Surrogate-model predictions

formula & space group & system & method & remark & result \\
\hline
monoclinic HfO2 & - & complex of the Hf vacancy and Y at a site normally held by Hf at nearest-neighbour separation & estimated HSE06 & - & binding energy (positive if they attract) (Y_Hf(-1) + v_Hf(-4) → Y_Hf–v_Hf(-5)) -0.62 eV \\
SiC & F-43m & Ti(C) diffusing via V(C), q = +1, 3C & ML-HSE06 & - & activation energy for migration 4.91 eV \\
m-ZrO2 & - & nearest-neighbour pair of Mg on the Zr sublattice and Y occupying one Zr site & ML-estimated HSE06 & - & pair binding energy at total charge -1 0.44 eV \\
alpha-quartz SiO2 & P3221 & Na on the Si sublattice paired with P occupying one Si site at nearest-neighbour distance & ML-predicted HSE06 & - & binding energy (Fermi level at the conduction band's bottom) -0.26 eV \\
α-Al2O3 & - & single H interstitial directly beside a single K interstitial & estimated HSE06 & - & complex binding energy, H_i(+1) + K_i(+1) → H_i–K_i(+2) -0.1 eV \\
silicon & - & one Cl atom in an interstitial position in the first coordination shell of an extra Cr atom between lattice sites & ML-HSE06 & shallow levels aren't counted & transition level above valence band (+1/0) 0.99 eV \\
diamond & - & extra C atom between lattice sites immediately neighbouring the O interstitial & estimated HSE06 & shallow levels aren't counted & transition level below conduction band (-1/-2) 0.27 eV \\
InP & F-43m & interstitial Ru diffusion, zinc-blende, charge 0 & surrogate r2SCAN & - & hopping barrier for long-range diffusion 0.98 eV \\